Rough figures, taken from calculations and perturbed at random

Formula & Space group & Case & Functional & Result \\
\hline
monoclinic ordered Hf$_{0.5}$Zr$_{0.5}$O$_2$ & Pc, No. 7 & complex formed by an O-site vacancy and an Al-for-Hf substitution, chemically ordered alloy & approximate HSE06 & E$_{bind}$ (energy released on pairing) for Al$_{\mathrm{Hf}}^{×}$ + V$_{\mathrm{O}}^{••}$ -> (Al$_{\mathrm{Hf}}$-V$_{\mathrm{O}}$)$^{••}$ 0.76 eV \\
zinc-blende GaAs & F-43m & As on Ga's site next to Ga on As's site & approximate HSE06 & E$_{bind}$ (energy released on pairing) for As$_{\mathrm{Ga}}^{••}$ + Ga$_{\mathrm{As}}$′ -> (As$_{\mathrm{Ga}}$-Ga$_{\mathrm{As}}$)$^{•}$ 2.38 eV \\
GaN & - & complex formed by a N-site vacancy and a Cd-for-Ga substitution & approximate HSE06 & E$_{bind}$ (energy released on pairing) for Cd$_{\mathrm{Ga}}$′ + V$_{\mathrm{N}}^{•}$ -> (Cd$_{\mathrm{Ga}}$-V$_{\mathrm{N}}$)$^{×}$ 1.31 eV \\
C & Fd-3m & As on C's site next to a vacancy of C & approximate HSE06 & E$_{bind}$ (energy released on pairing) for Fermi energy at the conduction band edge 10.65 eV \\